## Al1 C3 N5 (P2₁2₁2₁, No. 19), at T = 300 K
ML-r2SCAN results
k_L (no isotope scattering): 4.5 W m⁻¹ K⁻¹

## La1 Rb1 Te4 (P4/nbm, No. 125)
ML-r2SCAN results
isotope-pure κ_ph at T = 300 K, averaged over directions (BTE, r2SCAN): 1.01 W m⁻¹ K⁻¹

## Bi4 La1 Li1 O12 (P2₁/m, No. 11), at T = 300 K
ML-r2SCAN results
k_L (no isotope scattering): 3.7 W m⁻¹ K⁻¹

## Co4 Si3 Sn3 Te6 (R3̄, No. 148), temperature: 300
ML-r2SCAN results
isotope-pure κ_ph at T = 300 K, averaged over directions (BTE, r2SCAN): 4.5 W m⁻¹ K⁻¹

## Au1 O4 Rb3 (R3̄m, No. 166), at T = 300 K
ML-r2SCAN results
k_L (no isotope scattering): 1.68 W m⁻¹ K⁻¹

## Na5NpS5 (C2/m), at 300 K
ML-r2SCAN results
k_L (no isotope scattering): 2.20 W m⁻¹ K⁻¹

## Ag2 Ge1 Mg1 S4 (I4̄, No. 82)
ML-r2SCAN results
isotope-pure κ_ph at T = 300 K, averaged over directions (BTE, r2SCAN): 0.65 W m⁻¹ K⁻¹

## LiBaP (P-6m2), at 300 K
ML-r2SCAN results
k_L (no isotope scattering): 3.9 W m⁻¹ K⁻¹

## CaP2O6 (P63/mcm), temperature: 300
ML-r2SCAN results
isotope-pure κ_ph at T = 300 K, averaged over directions (BTE, r2SCAN): 10.9 W m⁻¹ K⁻¹

## C6H18ClN3O7S (P31c), at 300 K
ML-r2SCAN results
k_L (no isotope scattering): 1.53 W m⁻¹ K⁻¹

## Rb2Mg5Sc2Mn3Ag3F30 (P-1), at 300 K
ML-r2SCAN results
k_L (no isotope scattering): 1.28 W m⁻¹ K⁻¹

## H2 Na3 Np1 O8 Si1 (Cm, No. 8)
ML-r2SCAN results
isotope-pure κ_ph at T = 300 K, averaged over directions (BTE, r2SCAN): 1.69 W m⁻¹ K⁻¹

## Ho1 Mn1 P1 S1 (P3m1, No. 156), at T = 300 K
ML-r2SCAN+rVV10 results
k_L (no isotope scattering): 10.4 W m⁻¹ K⁻¹

## Li7 O8 Rb1 Si2 (C2/m, No. 12), at T = 300 K
ML-r2SCAN results
k_L (no isotope scattering): 3.4 W m⁻¹ K⁻¹

## Al2 B28 Be1 (P1, No. 1), at T = 300 K
ML-r2SCAN results
k_L (no isotope scattering): 13.6 W m⁻¹ K⁻¹

## Ba3 Mg4 O10 Zn3 (Immm, No. 71), at T = 300 K
ML-r2SCAN results
k_L (no isotope scattering): 3.4 W m⁻¹ K⁻¹

## Ga1 O3 Y1 (R3̄, No. 148)
ML-r2SCAN results
isotope-pure κ_ph at T = 300 K, averaged over directions (BTE, r2SCAN): 5.4 W m⁻¹ K⁻¹

## Ho1 K1 Te2 (R3̄m, No. 166), at T = 300 K
ML-r2SCAN+rVV10 results
k_L (no isotope scattering): 3.16 W m⁻¹ K⁻¹

## Cs1 Rh1 S2 (R3̄m, No. 166), at T = 300 K
ML-r2SCAN results
k_L (no isotope scattering): 8.4 W m⁻¹ K⁻¹

## Ba2 Ca6 O14 Sn1 Ti2 (Pmma, No. 51), at T = 300 K
ML-r2SCAN results
k_L (no isotope scattering): 3.14 W m⁻¹ K⁻¹

## Bi3 Dy1 Te6 (R3̄m, No. 166), temperature: 300
ML-r2SCAN+rVV10 results
isotope-pure κ_ph at T = 300 K, averaged over directions (BTE, r2SCAN): 1.40 W m⁻¹ K⁻¹

## Ba6 Cd2 Mg1 Se9 (Cc, No. 9), at T = 300 K
ML-r2SCAN results
k_L (no isotope scattering): 0.66 W m⁻¹ K⁻¹

## BaMg15Te12Se5 (Pm)
ML-r2SCAN results
isotope-pure κ_ph at T = 300 K, averaged over directions (BTE, r2SCAN): 1.71 W m⁻¹ K⁻¹

## As1 Be1 K1 (P6̄m2, No. 187), temperature: 300
ML-r2SCAN+rVV10 results
isotope-pure κ_ph at T = 300 K, averaged over directions (BTE, r2SCAN): 12.7 W m⁻¹ K⁻¹